# Machine-learning estimates for known or invented materials (not first-principles results)

compound, symmetry, case, functional, remark, result
(10-10)-oriented TbGe₃Cu₂ surface, P6/mmm, -, an ML model of the study of adsorption in HSE06+D4 (starting from r2SCAN's structures), -, adsorption energy ΔE_N calculated with HSE06+D4 -0.15 eV
Zr₂Te₂Se, P-3m1, -, ML-r2SCAN+rVV10, -, estimated band gap 0.00 eV
single-layer WSe₂/Ru(0001), -, -, ML-r2SCAN+rVV10 with HSE06 band edges, this method failed a lab check, Schottky barrier height for electrons 0.84 eV
(110)-oriented Sr₂S₃ surface, I4₁md, -, ML-r2SCAN+rVV10, -, surface formation energy 0.60 J/m^2
Ir2Si5, P-3m1, -, ML-r2SCAN meta-GGA, -, unscreened plasma frequency 4.71 eV
Ba₂MgAs₂, Cmc2₁, "Hᵢ defect, in the growth that favours it most", ML-r2SCAN+rVV10 with HSE06 band edges, further charges may be stable, formation energy with the Fermi level at midgap 1.13 eV
(320)-oriented Zr₂OsIn surface, Fm-3m, -, ML-r2SCAN meta-GGA, -, E_vac − EF 3.88 eV
single-layer PtTe₂/Nb₂CS₂, -, -, ML-r2SCAN+rVV10 with HSE06 band edges, this method failed a lab check, Schottky barrier height for electrons 1.02 eV
FeSbO₃, R3m, -, ML-DFT-LDA, -, elastic shear modulus 39.8 GPa
BaFe(CO3)2, R-3, -, ML-r2SCAN+U, -, conduction-band effective mass 4.1 m₀
Cu₂Ta₄O₁₁, P2₁/m, -, ML-r2SCAN+U and PBEsol+U, -, electronic part of the relative permittivity (εel) 6.54
Si0.21875Ge0.78125/Sn0.28125Ge0.71875 on Si0.5Ge0.5(001), -, -, ML-HSE06 + SOC, this method failed a lab check, band offset CBM(second layer) − CBM(first layer) -0.10 eV
Na3TmSiGeO7, P-3m1, -, ML-HSE06 hybrid DFT, 4f levels left out, estimated band gap 5.04 eV
GdPtF, F-43m, at 300 K, ML-r2SCAN meta-GGA, -, isotopically pure lattice thermal conductivity 4.2 W m⁻¹ K⁻¹
calcium pyroniobate (Ca₂Nb₂O₇), C2/m, (110)-oriented surface, ML-r2SCAN meta-GGA, -, E_vac − E_VBM 6.97 eV
Sc(0001) on Ta2C(01−11) (anti-CdI2 structure), -, -, ML-r2SCAN+rVV10, this method failed a lab check, reversible work per unit area to separate the interface into two free surfaces 3.65 J/m^2